All values below are estimates from a machine-learned model of what the named method would give, not calculations or measurements. Some random noise has been added.

For an extra Li atom on the monolayer as a nearest neighbour of Ru at a site normally held by Te in monolayer MoTe2, the surrogate HSE06 binding energy (neutral pair relative to its separate neutral parts, positive if bound) is about 1.5 eV.
The surrogate HSE06 functional places the cumulative binding energy for a dopant-vacancy complex of composition Ge2ZnV in silicon (remark: all defects neutral) at 2.6 eV.
For an interstitial Cr atom at the plane of contact between CuAl and SiGe(110) (remark: an idealized interface), the bulk-to-interface segregation energy at the surrogate r2SCAN level of theory is -2.75 eV.
Modelling interstitial Cl at the interface of Ge(001) with an overlayer of CoSi2 (remark: an idealized interface) with surrogate r2SCAN, one finds that the segregation energy (dopant energy at the best interface site minus that inside the semiconductor) is -3.5 eV.
For Te substituting for As immediately neighbouring Si occupying one Ga site in zinc-blende GaAs, the surrogate HSE06 complex binding energy (sum of the two neutral formation energies minus that of the neutral pair) is -0.04 eV.
For the interstitial-to-cluster binding energy of the complex formed when a single Al interstitial joins the dopant-decorated vacancy N2V in germanium (remark: all defects neutral), surrogate HSE06 yields 4.8 eV.
The association energy (energy released on pairing, with all species neutral) obtained with surrogate HSE06 for one F atom in place of a host Ge atom immediately neighbouring Zn substituting for Ge in SiGe is about 1.6 eV.
Note on a single Nb interstitial in the interfacial region of MoN/Si(001) (remark: an idealized interface): solute segregation energy (energy with the dopant at its preferred interface site less that with it in the semiconductor) with surrogate r2SCAN is -1.9 eV.
System: F at a site normally held by O and substitutional Sr on the Al site on neighbouring sites in θ-Al2O3; functional: surrogate HSE06; pair stabilization energy (energy saved by combining two neutral defects into a neutral complex): about 6.1 eV.
The table lists the surrogate HSE06 pairwise binding energy for Pd on the Ge sublattice immediately neighbouring Fe at an interstitial site in Ge (remark: all defects neutral) as 1.8 eV.
The surrogate HSE06 pair binding energy (neutral charge states, negative if unbound) for Y2O3 with the Ru_Y substitutional defect sitting right next to a single Mo interstitial is 3.47 eV.
